compound  theory  remark  result
junction between β-Al₀.₅In₀.₂₅Ga₁.₂₅O₃ and β-Al₁.₅Ga₀.₅O₃ (substrate: β-Ga₂O₃(010))  an ML model of a dielectric-dependent hybrid+SOC  this method failed a lab check  CBO (β-Al₁.₅Ga₀.₅O₃ relative to β-Al₀.₅In₀.₂₅Ga₁.₂₅O₃) 1.2 eV
Sr0.5Pb0.5Zr0.75Hf0.25O3/BiScO3 on LaGa0.25Sc0.75O3(001)  an ML model of a dielectric-dependent hybrid+SOC  this method failed a lab check  CBO (BiScO₃ relative to Sr₀.₅Pb₀.₅Zr₀.₇₅Hf₀.₂₅O₃) -0.6 eV
La0.5Bi0.5Al0.75Sc0.25O3/Ba0.5Ca0.5Sn0.75Ge0.25O3 on SrTiO3(001)  an ML model of a dielectric-dependent hybrid+SOC  this method failed a lab check  CBO (Ba₀.₅Ca₀.₅Sn₀.₇₅Ge₀.₂₅O₃ relative to La₀.₅Bi₀.₅Al₀.₇₅Sc₀.₂₅O₃) -1.3 eV
PbSnO3/La0.5Bi0.5LuO3 on La0.5Y0.5Ga0.25Sc0.75O3(001)  an ML model of a dielectric-dependent hybrid+SOC  this method failed a lab check  CBO (La₀.₅Bi₀.₅LuO₃ relative to PbSnO₃) 1.3 eV
β-Al0.5In0.25Ga1.25O3/β-Al1.25In0.5Ga0.25O3 on β-Al1.5In0.25Ga0.25O3(−201)  an ML model of a dielectric-dependent hybrid+SOC  this method failed a lab check  CBO (β-Al₁.₂₅In₀.₅Ga₀.₂₅O₃ relative to β-Al₀.₅In₀.₂₅Ga₁.₂₅O₃) 0.3 eV
junction between SrSnO₃ and Ba₀.₅Sr₀.₅ZrO₃ (substrate: KTa₀.₅Nb₀.₅O₃(001))  an ML model of a dielectric-dependent hybrid+SOC  this method failed a lab check  CBO (Ba₀.₅Sr₀.₅ZrO₃ relative to SrSnO₃) 1.3 eV
junction between CaGeO₃ and SrHf₀.₂₅Ti₀.₇₅O₃ (substrate: KTa₀.₇₅Nb₀.₂₅O₃(001))  an ML model of a dielectric-dependent hybrid+SOC  this method failed a lab check  CBO (SrHf₀.₂₅Ti₀.₇₅O₃ relative to CaGeO₃) 0.4 eV
junction between β-Al₀.₅In₀.₅GaO₃ and β-AlIn₀.₅Ga₀.₅O₃ (substrate: β-Ga₂O₃(001))  an ML model of a dielectric-dependent hybrid+SOC  this method failed a lab check  CBO (β-AlIn₀.₅Ga₀.₅O₃ relative to β-Al₀.₅In₀.₅GaO₃) 0.2 eV